Surrogate-model predictions

ML-HSE06 hybrid DFT predicts that a carbon dopant on an oxygen site next to a lithium dopant on a zirconium site (CO–LiZr) in monoclinic zirconium dioxide (P2_1/c) (remark: shallow levels aren't counted) has a charge-state transition level (-/2-) referenced to the VBM of 3.97 eV. ML-predicted r2SCAN meta-GGA predicts that B_i migration in monoclinic hafnia (P2_1/c) (charge state +1) has a migration barrier of 1.32 eV. surrogate HSE06 hybrid DFT predicts that a titanium dopant on an indium site next to iron at an interstitial site (Ti_In–Fe_i) in bixbyite indium(III) oxide (Ia-3) has an E_b ((Ti_In–Fe_i)⁴⁺ from Ti_In⁺ + Fe_i³⁺, positive if bound) of -0.86 eV. ML-predicted HSE06 hybrid DFT predicts that a silver dopant on an aluminum site next to an yttrium dopant on an aluminum site (AgAl–YAl) in aluminum nitride has an E_b (neutral defects, positive if bound) of 0.21 eV.